Surrogate-model predictions

Within surrogate r²SCAN+rVV10, R-3m SmSI(0001) on P63mc BeO(10-10) is found to have an interfacial work of separation of 0.25 J/m2.
P-421c Pd4S(110) on Cmcm NbB(111) was studied in surrogate r²SCAN+rVV10, where its interfacial work of separation equals 4.72 J/m2.
Within surrogate r²SCAN+rVV10, CrSi2-type NbGe2(0001)/Mn5Si3-type Y5Si3(0001) is found to have an interfacial work of separation of 2.68 J/m2.
Within surrogate r²SCAN+rVV10, Pm-3m YPt3(100) on Pm-3m PdCu3(100) is found to have an interfacial work of separation of 3.98 J/m2.
TiAl3-type NbGa3(101)/rhombohedral MoS2(0001) was studied in surrogate r²SCAN+rVV10 (remark: this method failed a lab check: work of separation), where its interfacial work of separation equals 0.51 J/m2.
rhombohedral Bi(0001)/cubic LaMg(110) was studied in surrogate r²SCAN+rVV10, where its interfacial work of separation equals 1.22 J/m2.
Zn(0001) on a La2SiO5(−101) substrate was studied in surrogate r²SCAN+rVV10 (remark: this method failed a lab check: a work of adhesion's change between two substrates), where its interfacial work of separation equals 0.69 J/m2.
Within surrogate r²SCAN+rVV10, hexagonal Tc(10-10)/tetragonal Nd2O2Te(103) (remark: this method failed a lab check: work of separation) is found to have an interfacial work of separation of 1.81 J/m2.
Sr(111) on BeAl2O4(101) (olivine structure) was studied in surrogate r²SCAN+rVV10 (remark: this method failed a lab check: a work of adhesion's change between two substrates), where its interfacial work of separation equals 1.36 J/m2.
Within surrogate r²SCAN+rVV10, rock-salt NbN(100)/NaCl-type KI(100) (remark: this method failed a lab check: work of separation) is found to have an interfacial work of separation of 0.36 J/m2.
Within surrogate r²SCAN+rVV10, tetragonal TaO2(100)/rhombohedral Al2O3(0001) (remark: this method failed a lab check: work of separation) is found to have an interfacial work of separation of 0.87 J/m2.
Zr(0001) on ZnTiO3(10−14) (ilmenite structure) was studied in surrogate r²SCAN+rVV10 (remark: this method failed a lab check: a work of adhesion's change between two substrates), where its interfacial work of separation equals 3.15 J/m2.
Sn(100) on NaCl(001) (rock salt structure) was studied in surrogate r²SCAN+rVV10 (remark: this method failed a lab check: a work of adhesion's change between two substrates), where its interfacial work of separation equals 0.28 J/m2.
Within surrogate r²SCAN+rVV10, cubic Mo3Ge(100)/rock-salt NbN(100) is found to have an interfacial work of separation of 3.05 J/m2.
Within surrogate r²SCAN+rVV10, cubic Xe(110)/rhombohedral double perovskite Ba2BiSbO6(11-20) is found to have an interfacial work of separation of 0.19 J/m2.
Within surrogate r²SCAN+rVV10, Co2Si-type Ni2Ge(100)/orthorhombic SnS(100) (remark: this method failed a lab check: work of separation) is found to have an interfacial work of separation of 1.05 J/m2.